Output of a DFT surrogate for possibly hypothetical materials (not first-principles results)

SnSi₇ (Cmcm) / ML-r2SCAN+rVV10 / elastic tensor component C13: 45 GPa
VOSe (P2/m) / ML-r2SCAN / elastic tensor component C13: 31 GPa
Ir₄Ga₃Mg (P4/mmm) / ML-r2SCAN / elastic tensor component C13: 167 GPa
TlH₂PO₄ (thallous dihydrogen phosphate) (P2₁/c) / ML-r2SCAN / elastic tensor component C13: 17 GPa
Sc₂ZnGa₃ (P3m1) / ML-r2SCAN / elastic tensor component C13: 43 GPa
SrPt₂Ge₂ (I4/mmm) / ML-r2SCAN / elastic tensor component C13: 84 GPa
AlCdGaTe4 (Cc) / ML-r2SCAN+rVV10 / elastic tensor component C13: 21 GPa
NbVMo₂ (P4/mmm) / ML-r2SCAN / elastic tensor component C13: 151 GPa
Lu6Ti9Os4Pb2O39 (C2/m) / ML-r2SCAN / elastic tensor component C13: 119 GPa
Mg₂NF (I4₁/amd) / ML-r2SCAN / elastic tensor component C13: 66 GPa
Y₃Se₂SCl₃ (P1̄) / ML-r2SCAN+rVV10 / elastic tensor component C13: 19 GPa
Ho₃ZrCu₇Si₄ (Pmc2₁) / ML-r2SCAN / elastic tensor component C13: 79 GPa